Estimates for ideal, clean interfaces

TiAl3(001)/SnO(001) interface / surrogate r²SCAN+rVV10 (remark: this method failed a lab check: work of separation) / work of separation W_sep 1.53 J/m²
Ba2ZrO4(001)/LiH(100) interface / surrogate r²SCAN+rVV10 / work of separation W_sep 0.66 J/m²
YB12(110)/NaO(10-10) interface / surrogate r²SCAN+rVV10 (remark: this method failed a lab check: work of separation) / work of separation W_sep 3.27 J/m²
MgH2(100)/Ba2ZrO4(110) interface / surrogate r²SCAN+rVV10 / work of separation W_sep 1.12 J/m²
P63mc Ru7B3(10-10) on Pbcn W2C(010) / surrogate r²SCAN+rVV10 / work of separation W_sep 5.21 J/m²
TiAl(110)/CuAl(001) interface / surrogate r²SCAN+rVV10 / work of separation W_sep 3.51 J/m²
Tl(0001) on V-ended V3Si(001) (A15 structure) / surrogate r²SCAN+rVV10 (remark: this method has passed no lab check, and failed one on pairs that react) / work of separation W_sep 1.84 J/m²
ThSiO4(110)/4H SiC(10-10) interface / surrogate r²SCAN+rVV10 / work of separation W_sep 1.5 J/m²
Fm-3m PtSn2(111) on Pm-3m NiAl(110) / surrogate r²SCAN+rVV10 / work of separation W_sep 1.74 J/m²
Pm-3m TiRu(100) on Fm-3m ZrO2(110) / surrogate r²SCAN+rVV10 (remark: this method failed a lab check: work of separation) / work of separation W_sep 2.29 J/m²
Ta2B(211)/ScAl3(100) interface / surrogate r²SCAN+rVV10 / work of separation W_sep 3.48 J/m²
HfIr3(111)/BaPdS2(110) interface / surrogate r²SCAN+rVV10 (remark: this method failed a lab check: work of separation) / work of separation W_sep 1.99 J/m²
Pm-3m ErMg(110) on P-3m1 Zr5Te6(11-20) / surrogate r²SCAN+rVV10 / work of separation W_sep 1.88 J/m²
NdZn(110)/ThRh3(111) interface / surrogate r²SCAN+rVV10 / work of separation W_sep 3.13 J/m²
Os(10-10)/V3S(110) interface / surrogate r²SCAN+rVV10 / work of separation W_sep 5.15 J/m²
NdGa2(0001)/TiAl3(112) interface / surrogate r²SCAN+rVV10 / work of separation W_sep 2.53 J/m²
Ni2B(211)/Cu3Ge(001) interface / surrogate r²SCAN+rVV10 / work of separation W_sep 3.07 J/m²
Al(111)/CoGe2(111) interface / surrogate r²SCAN+rVV10 / work of separation W_sep 1.87 J/m²
Os(10-10)/Sb2Te(0001) interface / surrogate r²SCAN+rVV10 / work of separation W_sep 2.16 J/m²
Al3Sc(111) on N-ended MoN(11−20) (δ-MoN structure) / surrogate r²SCAN+rVV10 (remark: this method has passed no lab check, and failed one on pairs that react) / work of separation W_sep 2.5 J/m²
Fm-3m Na2S(111) on Pmn21 Ag3AsS4(010) / surrogate r²SCAN+rVV10 / work of separation W_sep 0.37 J/m²
ZrW2(111)/YPt2(111) interface / surrogate r²SCAN+rVV10 / work of separation W_sep 5.23 J/m²
LiYF4(112) (scheelite type) covered by Cu(111) / surrogate r²SCAN+rVV10 (remark: this method failed a lab check: a work of adhesion's change between two substrates) / work of separation W_sep 0.44 J/m²
P4/mmm TiAl(110) on C2/m CoGe(001) / surrogate r²SCAN+rVV10 / work of separation W_sep 4.35 J/m²
cubic ZrO2(110)/CdP2(110) interface / surrogate r²SCAN+rVV10 / work of separation W_sep 1.02 J/m²
Sm(0001)/NbSb2(20-1) interface / surrogate r²SCAN+rVV10 / work of separation W_sep 2.41 J/m²
HfSi(111) (FeB type) covered by CuZn(110) / surrogate r²SCAN+rVV10 (remark: this method has passed no lab check, and failed one on pairs that react) / work of separation W_sep 2.64 J/m²
CdBr2(0001) [4H polytype]/cubic HfO2(111) interface / surrogate r²SCAN+rVV10 / work of separation W_sep 0.24 J/m²
W(110) on Sn-ended CaSnO3(010) (orthorhombic perovskite structure) / surrogate r²SCAN+rVV10 (remark: this method failed a lab check: a work of adhesion's change between two substrates) / work of separation W_sep 3.15 J/m²
Fd-3m ScNi2(111) on Im-3m Li(110) / surrogate r²SCAN+rVV10 / work of separation W_sep 2.17 J/m²
Fd-3m ZnGa2O4(100) on F-43m AlAs(100) / surrogate r²SCAN+rVV10 / work of separation W_sep 3.05 J/m²